Surrogate-model predictions for possibly hypothetical materials (not calculations).

Compound & Space group & Functional & Frequency of the highest phonon mode [cm-1] \\
\hline
B12 V1 & P312 & ML-r2SCAN meta-GGA & 1159 \\
Bi2 Mg4 Te1 & I-42d & ML-r2SCAN+rVV10 & 282 \\
Ba1 C4 O12 Sr1 Zn2 & F-43m & ML-r2SCAN meta-GGA & 1569 \\
Mn2 O9 P2 & C2/m & ML-r2SCAN meta-GGA & 1229 \\
Cu2 S6 Si1 V2 & Cc & ML-r2SCAN meta-GGA & 532 \\
BaSrAlTaO6 & F-43m & ML-r2SCAN meta-GGA & 836 \\
CsZnInAs2 & C2/m & ML-r2SCAN meta-GGA & 233 \\
Ge1 In2 Se1 & I-42d & ML-r2SCAN+rVV10 & 243 \\